Machine-learning estimates, not calculations

With surrogate DFT (r2SCAN), we obtain for Sr migration by the vacancy mechanism in SiC (P63mc) (4H, on Si's site, paired with a vacancy of Si, charge +2) a migration barrier of 5.03 eV.